Machine-learning estimates, not calculations

compound, symmetry, case, functional, migration barrier [eV]
zinc-blende AsB, -, "B-vacancy-assisted migration of B-site Nb, charge state 0", ML-estimated HSE, 3.96
WC-type NTa, -, Ta-vacancy-assisted migration of Ta-site Na, surrogate r²SCAN, 3.52
rutile O2Ti, -, "migration of the Pt interstitial, charge state 0", ML-predicted HSE, 1
Au, Fm-3m, "Ge migration by the vacancy mechanism, fcc, on Au's site, paired with a vacancy of Au", surrogate r²SCAN, 0.39
θ-Al2O3, -, "migration of the Cu interstitial, charge state 0", surrogate HSE, 0.11
GaP, F-43m, "Sn migration by the interstitial mechanism, zinc-blende, charge 0", ML-estimated r²SCAN, 1
TiSi2, Fddd, "Bi migration by the vacancy mechanism, C54, on Si's site, paired with a vacancy of Si", ML-predicted r²SCAN, 1.53
tetragonal O2Zr, -, "migration of the K interstitial, charge state +1", surrogate r²SCAN, 1.61
4H-CSi, -, "migration of the N interstitial, charge state +1", surrogate r²SCAN, 2.49
rock-salt CTi, -, Ti-vacancy-assisted migration of Ti-site vanadium, ML-estimated r²SCAN, 5.12
α-quartz GeO2, -, "migration of the B interstitial, charge state 0", surrogate r²SCAN, 1.93
ZnO, P63mc, "Se migration by the interstitial mechanism, wurtzite, charge 0", surrogate HSE, 0.9
HfO2, P21/c, "Be migration by the vacancy mechanism, monoclinic, on Hf's site, paired with a vacancy of Hf, charge -6", ML-predicted r²SCAN, 1.88
Ir, -, Ir-vacancy-assisted migration of Ir-site B, ML-estimated r²SCAN, 1.61
diamond-cubic C, -, "migration of the Zr interstitial, charge state +2", ML-estimated r²SCAN, 2.91
bixbyite O3Y2, -, "migration of the B interstitial, charge state +3", ML-predicted HSE, 2.11
fluorite-type CaF2, -, "Ca-vacancy-assisted migration of Ca-site As, charge state -1", ML-estimated HSE, 1.96
Y3Al5O12, Ia-3d, "S migration by the interstitial mechanism, garnet, charge +2", ML-predicted r²SCAN, 1.24
bixbyite O3Sc2, -, "migration of the Mn interstitial, charge state +3", estimated r²SCAN, 1.31
TeZn, -, "migration of the Hf interstitial, charge state +4", ML-r²SCAN, 1.63
AlAs, F-43m, "Li migration by the vacancy mechanism, zinc-blende, on Al's site, paired with a vacancy of Al, charge -5", estimated r²SCAN, 1.65
GaSb, -, "migration of the C interstitial, charge state -2", estimated r²SCAN, 0.88
β-N4Si3, -, "migration of the Sb interstitial, charge state -1", estimated r²SCAN, 0.31
GaN, -, "migration of the Ru interstitial, charge state 0", ML-estimated r²SCAN, 1.36
AsGa, -, "migration of the vanadium interstitial, charge state +3", surrogate HSE, 1.34
Mo, -, Mo-vacancy-assisted migration of Mo-site In, ML-estimated r²SCAN, 1.66
ordered ferroelectric Hf0.5Zr0.5O2, -, "migration of the Y interstitial, charge state +3", surrogate HSE, 2.43
HfSiO4, I41/amd, "Fe migration by the interstitial mechanism, zircon-type, charge +2", surrogate r²SCAN, 0.56
MoS2, P63/mmc, "Ta migration by the interstitial mechanism, bulk 2H, charge +2", ML-HSE, 1.57
orthorhombic F3Y, -, "migration of the Co interstitial, charge state 0", ML-predicted r²SCAN, 0.8
Si, -, "migration of the Nb interstitial, charge state +2", ML-estimated r²SCAN, 2.06
SiGe, F-43m, "Co migration by the interstitial mechanism, ordered zinc-blende, charge 0", ML-HSE, 0.41